cubic MgAu (111)/hexagonal CuS (0001) junction by ML-r²SCAN+rVV10 (remark: this method failed a lab check) → work per unit area to separate the interface into two free surfaces 1.72 J/m2
hexagonal Y<sub>5</sub>Tl<sub>3</sub> [P6<sub>3</sub>/mcm], (0001) slab by ML-DFT (r2SCAN) → E<sub>vac</sub> − E<sub>F</sub> 3.00 eV
FeRu2OsGeSi3 [P21], (100) surface by ML-RPBE → DFT-RPBE adsorption energy E<sub>ads</sub> of C 2.81 eV
Fr4NaF5 [I4/m] by ML-DFT (r2SCAN) → effective mass of electrons 0.38 m₀
Pnma Co2Si(101) on F-43m BeTe(110) by ML-r²SCAN+rVV10 with HSE06 band edges (remark: this method failed a lab check) → n-type barrier height 1.32 eV
CuAu4Zn5 [P4/mmm] by ML-DFT (r2SCAN) → plasma frequency 8.70 eV
rhombohedral Pb<sub>2</sub>SbBr [R-3m], (01-15) slab by ML-r²SCAN+rVV10 → specific surface energy 0.37 J/m2
tetragonal Ba<sub>2</sub>Mg<sub>4</sub>GeSi<sub>3</sub> [P-4m2] by ML-DFT (r2SCAN) → predicted energy band gap 0.00 eV
Ta (110)/La-terminated La<sub>2</sub>SiO<sub>5</sub> (010) by ML-r²SCAN+rVV10 (remark: this method failed a lab check) → reversible work per unit area to separate the interface into two free surfaces 1.49 J/m2
monoclinic NaNdCuClF<sub>4</sub> [C2/c] by ML-r²SCAN+rVV10 → enthalpy of formation -3.08 eV atom⁻¹
laurionite-type Pb(OH)I, (010) slab by ML-r²SCAN+rVV10 → specific surface energy 0.28 J/m2
Sr<sub>0.5</sub>Ba<sub>0.5</sub>HfO<sub>3</sub>/SrZrO<sub>3</sub> interface, pseudomorphic on SrZrO<sub>3</sub>(001) by an ML model of a dielectric-dependent hybrid + spin-orbit coupling (remark: this method failed a lab check) → hole barrier from Ba<sub>0.5</sub>Sr<sub>0.5</sub>HfO<sub>3</sub> into SrZrO<sub>3</sub> 0.05 eV
RaGd2O4 [Fd-3m], at 300 K by ML-DFT (r2SCAN) → lattice thermal conductivity without isotope scattering 7.2 W/(m K)
Sb [R-3m], dilute Mo solute by ML-r²SCAN+rVV10 → solution energy relative to the elemental solute 2.26 eV
trigonal CaZn<sub>2</sub>P<sub>2</sub> (0001)/cubic Ge (100) junction, fit 2 by ML-r²SCAN+rVV10 (remark: this method failed a lab check) → work per unit area to separate the interface into two free surfaces 1.05 J/m2
amorphous C<sub>0.76</sub>Si<sub>0.13</sub>Cl<sub>0.11</sub> (2.265 g/cc) by ML-r²SCAN+rVV10 (remark: a learned potential made the glass) → formation energy relative to the pure elements 0.29 eV atom⁻¹